# Learned estimates of DFT results for possibly hypothetical materials (not calculations)

[ML-r²SCAN+rVV10] amorphous Ca73N27 at 2.305 g/cm³ (remark: a learned potential made the glass): mean bond length = 2.861 angstrom
[ML-r²SCAN+rVV10] amorphous Si57Se29Ca14 oxide (remark: a learned potential made the glass): mean bond length = 1.821 angstrom
[ML-r²SCAN+rVV10] Si0.89Mg0.11O0.965N0.617 glass (remark: a learned potential made the glass): mean bond length = 1.728 angstrom
[ML-r2SCAN] amorphous Mo76B7Cr9Si8 (remark: a learned potential made the glass): mean bond length = 2.797 angstrom
[ML-r2SCAN] Co54Fe18Nb17Zr11 glass (at.%) (remark: a learned potential made the glass): mean bond length = 2.681 angstrom
[ML-r²SCAN+rVV10] amorphous Zr15S56Se29 (remark: a learned potential made the glass): mean bond length = 2.337 angstrom
[ML-r²SCAN+rVV10] (Ga2O3)0.532(SnO2)0.387(B2O3)0.081 glass (remark: a learned potential made the glass): mean bond length = 1.915 angstrom
[ML-r²SCAN+rVV10] amorphous Ni85Li11P4 oxide (remark: a learned potential made the glass): mean bond length = 2.043 angstrom